Estimates for ideal, clean interfaces

Compound & Method & Remark & Result \\
\hline
ε-Ni$_{3}$N(11$\bar{2}$1) on FeB-type titanium monoboride (001) & surrogate r2SCAN+rVV10 & - & separation work 5.12 J/m² \\
R-3m RbNdSe2(10-14) on Pnnm RuSb2(110) & surrogate r2SCAN+rVV10 & - & separation work 0.47 J/m² \\
rhombohedral nickel subsulfide (21$\bar{3}$1) on cubic MgPd(110) & surrogate r2SCAN+rVV10 & - & separation work 1.64 J/m² \\
cubic V$_{3}$Sn(100) on body-centered cubic tantalum(100) & surrogate r2SCAN+rVV10 & - & separation work 4.29 J/m² \\
rhombohedral RbYS$_{2}$(0001) on rhombohedral indium monoselenide (0001) & surrogate r2SCAN+rVV10 & - & separation work 0.23 J/m² \\
lead(001) on 4H-structured silicon carbide (10$\bar{1}$0) & surrogate r2SCAN+rVV10 & this method failed its lab check & ideal work of separation (W$_{sep}$) 1.71 J/m² \\
cubic iron(100) on wurtzite-derived Zn$_{2}$PN$_{3}$(100) & surrogate r2SCAN+rVV10 & this method failed a lab check: work of separation & separation work 1.65 J/m² \\
D03 triiron silicide (110) on cubic Ca$_{3}$SnO(110) & surrogate r2SCAN+rVV10 & this method failed a lab check: work of separation & separation work 1.31 J/m² \\
Pm-3m Ti3AlC(100) on P-6m2 LiPd(0001) & surrogate r2SCAN+rVV10 & - & separation work 3.59 J/m² \\
cubic scandium monosulfide (100) on tetragonal Ca$_{4}$As$_{2}$O(001) & surrogate r2SCAN+rVV10 & this method failed a lab check: work of separation & separation work 0.46 J/m² \\
A15 trichromium silicide (111) on cubic cobalt disilicide (111) & surrogate r2SCAN+rVV10 & - & separation work 5.09 J/m² \\
body-centered cubic potassium(100) on cubic zirconia(110) & surrogate r2SCAN+rVV10 & this method failed a lab check: work of separation & separation work 0.52 J/m² \\
cubic sodium fluoride (100) on PbFCl-type lanthanum fluorosulfide (101) & surrogate r2SCAN+rVV10 & - & separation work 0.34 J/m² \\
orthorhombic Cu$_{3}$Sn(100) on hexagonal zirconium diboride (0001) & surrogate r2SCAN+rVV10 & - & separation work 3.59 J/m² \\
monoclinic Pd$_{5}$B$_{2}$(100) on rhombohedral indium fluoride (01$\bar{1}$2) & surrogate r2SCAN+rVV10 & this method failed a lab check: work of separation & separation work 1.12 J/m² \\
Fm-3m Au(110) on I4/mmm Rb2HgO2(110) & surrogate r2SCAN+rVV10 & this method failed a lab check: work of separation & separation work 0.7 J/m² \\
P212121 Ag2GeO3(011) on P42/mnm SnO2(100) & surrogate r2SCAN+rVV10 & - & separation work 1.38 J/m² \\
post-perovskite CaPtO$_{3}$(010) on cubic rubidium bromide (100) & surrogate r2SCAN+rVV10 & - & separation work 1.12 J/m² \\
tetragonal V$_{3}$B$_{2}$(110) on orthorhombic silver selenate (001) & surrogate r2SCAN+rVV10 & this method failed a lab check: work of separation & separation work 5.33 J/m² \\
P6/mmm ZrB2(10-11) on Fd-3m LaRh2(110) & surrogate r2SCAN+rVV10 & - & separation work 3.65 J/m² \\
Sb(0001) on TiB(210) (FeB structure) & surrogate r2SCAN+rVV10 & this method has passed no lab check, and failed one on pairs that react & ideal work of separation (W$_{sep}$) 1.89 J/m² \\
tetragonal tin monoxide (001) on orthorhombic Y$_{3}$TaO$_{7}$(010) & surrogate r2SCAN+rVV10 & - & separation work 0.56 J/m² \\
calcium(111) on B-terminated dimolybdenum boride (001) & surrogate r2SCAN+rVV10 & this method has passed no lab check, and failed one on pairs that react & ideal work of separation (W$_{sep}$) 2.41 J/m² \\
cubic LaZn(111) on tetragonal diplatinum silicide (101) & surrogate r2SCAN+rVV10 & - & separation work 2.91 J/m² \\